Within ML-r2SCAN with hybrid band edges, the InAs/amorphous Sr0.7Zr0.3O1.3 interface (remark: a learned potential made the glass; this method failed a lab check) is found to have a CBO (Sr0.7Zr0.3O1.3 − InAs) of 3.0 eV. Within ML-r2SCAN with hybrid band edges, the GaN/amorphous YS0.91N0.39 interface (remark: a learned potential made the glass; this method failed a lab check) is found to have a CBO (Y1S0.91N0.39 − GaN) of 0.7 eV. Within ML-r2SCAN with hybrid band edges, the Ge/amorphous Hf0.7Ho0.3O1.85 interface (remark: a learned potential made the glass; this method failed a lab check; 4f levels left out) is found to have a CBO (Hf0.7Ho0.3O1.85 − Ge) of 2.8 eV. Within ML-r2SCAN with hybrid band edges, amorphous La0.7Si0.3O1.65 on InAs (remark: a learned potential made the glass; this method failed a lab check) is found to have a CBO (La0.7Si0.3O1.65 − InAs) of 3.8 eV. amorphous Ti1O1.71N0.19 on GaP was studied in ML-r2SCAN with hybrid band edges (remark: a learned potential made the glass; this method failed a lab check), where its CBO (Ti1O1.71N0.19 − GaP) equals -0.1 eV. amorphous LaTaO4 on GaSb was studied in ML-r2SCAN with hybrid band edges (remark: a learned potential made the glass; this method failed a lab check), where its CBO (LaTaO4 − GaSb) equals 2.1 eV. Within ML-r2SCAN with hybrid band edges, amorphous Ca0.7Hf0.3O1.3 on 4H-SiC (remark: a learned potential made the glass; this method failed a lab check) is found to have a CBO (Ca0.7Hf0.3O1.3 − 4H-SiC) of -0.2 eV. amorphous Hf0.9Sr0.1O1.63N0.18 on Si was studied in ML-r2SCAN with hybrid band edges (remark: a learned potential made the glass; this method failed a lab check), where its CBO (Hf0.9Sr0.1O1.63N0.18 − Si) equals 1.5 eV. Within ML-r2SCAN with hybrid band edges, amorphous Sc0.8Y0.2O1.5 on SiGe3 (remark: a learned potential made the glass; this method failed a lab check) is found to have a CBO (Sc0.8Y0.2O1.5 − SiGe3) of 2.4 eV. the InP/amorphous N0.6Al0.4O1.5 interface was studied in ML-r2SCAN with hybrid band edges (remark: a learned potential made the glass; this method failed a lab check), where its CBO (N0.6Al0.4O1.5 − InP) equals 3.0 eV. Within ML-r2SCAN with hybrid band edges, the GaN/amorphous BPO4 interface (remark: a learned potential made the glass; this method failed a lab check) is found to have a CBO (BPO4 − GaN) of 4.9 eV. the Si/amorphous B0.7Y0.3O1.85 interface was studied in ML-r2SCAN with hybrid band edges (remark: a learned potential made the glass; this method failed a lab check), where its CBO (B0.7Y0.3O1.85 − Si) equals 2.6 eV. the GaN/amorphous Hf0.8Sn0.2O1.71N0.19 interface was studied in ML-r2SCAN with hybrid band edges (remark: a learned potential made the glass; this method failed a lab check), where its CBO (Hf0.8Sn0.2O1.71N0.19 − GaN) equals 0.8 eV. Within ML-r2SCAN with hybrid band edges, the GaAs/amorphous La0.7Tm0.3O1.5 interface (remark: a learned potential made the glass; this method failed a lab check; 4f levels left out) is found to have a CBO (La0.7Tm0.3O1.5 − GaAs) of 1.9 eV. the GaN/amorphous Ba0.8Ti0.2O1.2 interface was studied in ML-r2SCAN with hybrid band edges (remark: a learned potential made the glass; this method failed a lab check), where its CBO (Ba0.8Ti0.2O1.2 − GaN) equals 1.2 eV. Within ML-r2SCAN with hybrid band edges, the 4H-SiC/amorphous Sc0.6Si0.4O1.03N0.44 interface (remark: a learned potential made the glass; this method failed a lab check) is found to have a CBO (Sc0.6Si0.4O1.03N0.44 − 4H-SiC) of 1.1 eV.